Estimates for ideal, clean interfaces

Q: What does ML-estimated r2SCAN+rVV10 give for Pnma PtSi(100) on R3m NiS(11-20)?
A: The work of separation is 1.67 J/m².